Machine-learning estimates, not calculations

| formula | space group | case | method | remark | result |
|---|---|---|---|---|---|
| theta-Al2O3 | - | Nb–F complex (Nb_Al–F_i) | ML-hybrid DFT (HSE06) | - | pair binding energy for neutral pair from neutral constituents (positive if bound) 3.96 eV |
| monoclinic ZrO2 | - | Sc–Ni complex (Sc_Zr–Ni_i) | estimated hybrid DFT (HSE06) | - | pair binding energy for neutral pair from neutral constituents (positive if bound) 3.17 eV |
| monoclinic HfO2 | - | Al–Mn complex (Al_Hf–Mn_i) | ML-hybrid DFT (HSE06) | shallow levels aren't counted | ε(3+/2+) − E_v 1.8 eV |
| rock-salt MgO | - | Bi interstitial migration, +5 charge state | estimated hybrid DFT (HSE06) | - | migration barrier 3.65 eV |
| diamond cubic Si | Fd-3m | Bi on Si's site next to Pd on Si's site | ML-predicted hybrid DFT (HSE06) | - | pair binding energy for neutral pair from neutral constituents (positive if bound) 0.82 eV |
| monoclinic Ga2O3 | - | La–Sc complex (La_Ga–Sc_Ga) | ML-estimated hybrid DFT (HSE06) | - | pair binding energy for La_Ga^{×} + Sc_Ga^{×} ⇌ (La_Ga-Sc_Ga)^{×} (positive if bound) 0.08 eV |
| h-BN | No. 194 | S–Ni complex (S_N–Ni_i) | ML-estimated hybrid DFT (HSE06) | shallow levels aren't counted | ε(+/0) − E_v 3.7 eV |
| 4H-SiC | - | Co–vacancy pair moving on the Si sublattice, +1 charge state | ML-hybrid DFT (HSE06) | - | migration barrier 5.38 eV |
| wurtzite GaN | P63mc | As on N's site next to F on N's site | ML-estimated hybrid DFT (HSE06) | shallow levels aren't counted | E_c − ε(2+/0) 0.83 eV |
| diamond (C) | - | Sb–Sn complex (Sb_C–Sn_C) | estimated hybrid DFT (HSE06) | - | pair binding energy for n-type limit, E_F = E_c (positive if bound) -3.05 eV |
| B4 ZnO | - | Fe–Zr complex (Fe_Zn–Zr_Zn) | ML-predicted hybrid DFT (HSE06) | shallow levels aren't counted | ε(3+/2+) − E_v 0.82 eV |
| HfZrO4 | Pc | Na on Hf's site next to Re on Hf's site, an ordered alloy | ML-estimated hybrid DFT (HSE06) | - | pair binding energy for n-type limit, E_F = E_c (positive if bound) -1.34 eV |
| InGaZnO4 | P2/m | Nb on Zn's site next to Si on Zn's site, an ordered alloy | ML-hybrid DFT (HSE06) | - | pair binding energy for Nb_Zn^{•} + Si_Zn^{••} + e⁻ ⇌ (Nb_Zn-Si_Zn)^{••} (positive if bound) -0.39 eV |
| wurtzite AlN | P63mc | Zr on Al's site next to interstitial Mn | ML-estimated hybrid DFT (HSE06) | - | pair binding energy for Zr_Al^{•} + Mn_i^{•} ⇌ (Zr_Al-Mn_i)^{••} (positive if bound) -0.14 eV |
| alpha-quartz GeO2 | No. 152 | Hf–S complex (Hf_Ge–S_O) | ML-hybrid DFT (HSE06) | - | pair binding energy for neutral pair from neutral constituents (positive if bound) -0.24 eV |